Task: estimate the ML-HSE06 result for HgCdOSe (Pca21).
Answer: predicted bandgap energy 0.12 eV

Task: estimate the ML-HSE06 result for K3Cd2In6SnBr18 (I4/m).
Answer: predicted bandgap energy 0.23 eV

Task: estimate the ML-HSE06 result for Rh₂SiSe₅ (I4/mcm).
Answer: predicted bandgap energy 0.24 eV

Task: estimate the ML-HSE06 result for TaON (tantalum oxynitride) (P1).
Answer: predicted bandgap energy 3.00 eV

Q: What does ML-HSE06 give for AgSnTe₃ (P-3m1)?
A: The predicted bandgap energy is 0.00 eV.

Task: estimate the ML-HSE06 result for Ta₄MoSe₁₀ (Cm).
Answer: predicted bandgap energy 0.00 eV

Task: estimate the ML-HSE06 result for Zn3ZrS5 (Cc).
Answer: predicted bandgap energy 1.73 eV

Q: What does ML-HSE06 give for ordered CdGa₃SnAs₀.₅P₄.₅ (P1)?
A: The predicted bandgap energy is 1.86 eV.